Machine-learning estimates, not calculations

When orthorhombic SrNbO₃(010) on orthorhombic ZrGe(110) is calculated with surrogate r²SCAN+rVV10, the work of separation is 1.82 J/m².
When cubic ThN(100) on rhombohedral Ti₅Al₂C₃(0001) is calculated with surrogate r²SCAN+rVV10, the work of separation is 2.34 J/m².
We ran surrogate r²SCAN+rVV10 on SnSe(010) [Cmcm] on orthorhombic Sr₂Nb₂O₇(010) and found that its work of separation is 0.39 J/m².
We ran surrogate r²SCAN+rVV10 on W(110) deposited on O-terminated PtCoO₂(0001) (remark: this method has passed no lab check, and failed one on pairs that react) and found that its work of separation is 4.21 J/m².
When Pm-3m VRh3(110) on R-3m Y2C(0001) is calculated with surrogate r²SCAN+rVV10, the work of separation is 3.68 J/m².
When tetragonal Nb₃Si₂(110) on orthorhombic MoGe₂(001) is calculated with surrogate r²SCAN+rVV10, the work of separation is 4.34 J/m².
We ran surrogate r²SCAN+rVV10 on Pnnm PtGe2(110) on Im-3m Li(100) and found that its work of separation is 1.99 J/m².
When P4/mmm MnPd(110) on P63/mmc MoSe2(0001) is calculated with surrogate r²SCAN+rVV10 (remark: this method failed a lab check: work of separation), the work of separation is 0.96 J/m².
We ran surrogate r²SCAN+rVV10 on cubic TmIn₃(110) on cubic ZnAl₂O₄(110) (remark: this method failed a lab check: work of separation) and found that its work of separation is 1.72 J/m².
When TiSi₂(010) [Cmcm] on tetragonal CoPt(001) is calculated with surrogate r²SCAN+rVV10, the work of separation is 4.98 J/m².
We ran surrogate r²SCAN+rVV10 on cubic CoGa(111) on cubic K₂PtCl₆(111) (remark: this method failed a lab check: work of separation) and found that its work of separation is 1.4 J/m².
When tetragonal MoB(001) on rhombohedral Ca₂AsI(101̄4) is calculated with surrogate r²SCAN+rVV10 (remark: this method failed a lab check: work of separation), the work of separation is 1.19 J/m².
We ran surrogate r²SCAN+rVV10 on orthorhombic PdSi(101) on cubic Ni₃Si(111) and found that its work of separation is 3.23 J/m².
When tetragonal PtS(101) on cubic LiCl(100) is calculated with surrogate r²SCAN+rVV10, the work of separation is 0.6 J/m².
We ran surrogate r²SCAN+rVV10 on orthorhombic Ti₃B₄(001) on tetragonal Hf₃Ge₂(111) and found that its work of separation is 3.36 J/m².
When cubic Mo(100) on tetragonal ZrSiS(001) is calculated with surrogate r²SCAN+rVV10, the work of separation is 2.5 J/m².